Rough figures, taken from calculations and perturbed at random.

Method: approximate HSE; property: transition level above valence band (+1/-1); structure: Sn on Hf's site next to interstitial Li in monoclinic HfO2 (P21/c); value: about 4.09 eV.
Evaluating the valence offset (film less substrate) for ZnSe(110) [F-43m] on a La2O2Te(101) [I4/mmm] substrate with approximate r2SCAN+rVV10 with HSE06 band edges gives about -2.15 eV.
Checked the approximate r²SCAN migration barrier (along [1 0 0]) for fluorine diffusing interstitially in polar orthorhombic hafnium oxide (1- charge state) and got 0.85 eV.
Approximate HSE puts the binding energy (positive if they attract) (between neutral defects) for oxygen on a lattice site complexed with magnesium on a lattice site in C (carbon) (Fd-3m, No. 227) at 5.6 eV.
Density functional theory with approximate r2SCAN+rVV10 with HSE06 band edges puts the electron barrier for a Pt6Si5(001) [P21/m] contact to Zr3GeO8(101) [I-42m] (remark: this method failed a lab check: a barrier's change between two metals on one substrate) at 1.71 eV.
At the approximate HSE level, the transition level above valence band (+1/0) for tin incorporated on the gallium sublattice complexed with iron incorporated on the gallium sublattice in beta-gallium oxide (C2/m, No. 12) is 3.29 eV.
Going by approximate r2SCAN (VASP, relaxed), the segregation energy from the bulk for the a-Ti0.50(Si,Ge)0.50/Si0.5Ge0.5 junction (sample 22) with one Ge atom of the amorphous film (site 3, next to 4 Ti and 2 Si) replaced by Se should be -2.49 eV.
Based on approximate r²SCAN, the segregation energy (from the interior of Si) for Si0.5Ge0.5 on (110) Si with Bi substitution for either Ge or Si at the interface (0.6×10¹⁴ cm⁻²) (remark: the alloy is an ordered stand-in) is estimated at about -0.09 eV.
Modelling nitrogen incorporated on the oxygen sublattice complexed with a gallium-on-zinc antisite in InGaZnO4 (IGZO) (P2/m, No. 10, compositionally ordered alloy) (remark: Ga_Zn–N_O(+4) may not be converged) with approximate r²SCAN, one finds that the metastable transition level above valence band (+4/+3) is -0.1 eV.
If you need the binding energy (positive if they attract) (Fermi level at mid-gap) for chlorine at an interstitial site complexed with bismuth on a lattice site in Si (silicon) (remark: Bi_Si–Cl_i(+2) is lower with its parts further apart), approximate HSE gives -0.39 eV.
Next is Zn on Cu's site next to Zn on Cu's site in Cu2O (Pn-3m) (remark: the host may rearrange around Zn_Cu–Zn_Cu(-1)), where approximate HSE puts the transition level above valence band (0/-1) at 2.0 eV.
The table lists the approximate HSE binding energy (positive if they attract) (Mg_Hf(-2) + Sr_Hf(-2) → Mg_Hf–Sr_Hf(-4)) for Mg on Hf's site next to Sr on Hf's site in HfZrO4 (Pc, an ordered alloy) as about -0.58 eV.
